We used a machine-learned model to estimate what the named method would give for every value below; these are not calculations or measurements. Some random noise has been added.

Going by ML-predicted HSE06, the association energy (energy released on pairing, with all species neutral) for the 1NN complex of substitutional Bi with Li on a host lattice site in Ge (Fd-3m) should be 1.77 eV.
The ML-predicted HSE06 value of the interstitial trapping energy for the Sc interstitial bound to a complex of one vacancy and four In on adjoining lattice sites in Si (Fd-3m) (remark: all defects neutral) is 1.4 eV.
The entry for a complex of one vacancy and one In and two Al on adjoining lattice sites in silicon records the ML-predicted HSE06 cluster binding energy (isolated neutral vacancy and dopants minus the neutral cluster) as 4.32 eV.
The pair binding strength (energy by which the neutral pair lies below its separate neutral constituents) obtained with ML-predicted HSE06 for interstitial N as a nearest neighbour of the Al_i defect in SiGe is 3.0 eV.
Going by ML-predicted HSE06, the interstitial trapping energy for the C2V complex in Ge (Fd-3m) after capturing an extra Pd atom between lattice sites (remark: all defects neutral) should be 3.55 eV.
Turning to the 1NN complex of a single C atom replacing Si with the Ru interstitial in Si (Fd-3m), the ML-predicted HSE06 pair binding energy (energy of the isolated neutral defects minus that of the neutral pair) amounts to 0.6 eV.
For a monovacancy with one Sn and three Se substituted in its first shell in silicon (remark: all defects neutral), the ML-predicted HSE06 overall binding energy is about 8.48 eV.
